Output of a DFT surrogate for possibly hypothetical materials

Cu3SI6F (Cm) was studied in ML-r²SCAN+U+rVV10, where its distance to the next conduction band of its spin equals 0.3 eV.
Within ML-r²SCAN+rVV10, Na$_{4}$NpU$_{3}$Br$_{18}$Cl$_{6}$ (P1) is found to have a distance to the next conduction band of its spin of 0.0 eV.
KCuBr$_{3}$ (P2$_{1}$/c) was studied in ML-r²SCAN+rVV10, where its distance to the next conduction band of its spin equals 0.0 eV.
C$_{23}$H$_{24}$Cl$_{2}$CoN$_{5}$O$_{2}$V (P1) was studied in ML-r²SCAN+rVV10, where its distance to the next conduction band of its spin equals 0.3 eV.
Na$_{2}$Co$_{2}$MnO$_{6}$ (C2/m) was studied in ML-r²SCAN+U, where its distance to the next conduction band of its spin equals 0.1 eV.
Within ML-r²SCAN+U, YGdCoWO6 (P21) is found to have a distance to the next conduction band of its spin of 0.0 eV.
Li$_{7}$Ni$_{5}$O$_{12}$ (C2) was studied in ML-r²SCAN+U, where its distance to the next conduction band of its spin equals 0.1 eV.
CrV3(AsO4)6 (P1) was studied in ML-r²SCAN+U, where its distance to the next conduction band of its spin equals 0.0 eV.
LiFeGeO4 (Pc) was studied in ML-r²SCAN+U, where its distance to the next conduction band of its spin equals 0.0 eV.
ZrVO$_{3}$ (R3c) was studied in ML-r²SCAN+U+rVV10, where its distance to the next conduction band of its spin equals 0.0 eV.
Within ML-DFT-r2SCAN, Na2CeCu2Se4 (C2/m, no. 12) is found to have a distance to the next conduction band of its spin of 0.0 eV.
Gd$_{2}$STeO$_{8}$ (Cmmm) was studied in ML-DFT-r2SCAN, where its distance to the next conduction band of its spin equals 0.4 eV.
Within ML-r²SCAN+U, Sr$_{2}$CrSnO$_{6}$ (I4/mmm) is found to have a distance to the next conduction band of its spin of 1.4 eV.
C$_{20}$H$_{22}$CuN$_{4}$O$_{8}$ (P-1) was studied in ML-r²SCAN+rVV10, where its distance to the next conduction band of its spin equals 0.6 eV.
Within ML-r²SCAN+U, Ca4FeMoO8 (R3m, no. 160) is found to have a distance to the next conduction band of its spin of 0.0 eV.
Mg$_{11}$Ni$_{24}$SnO$_{36}$ (Cmmm) was studied in ML-r²SCAN+U, where its distance to the next conduction band of its spin equals 0.1 eV.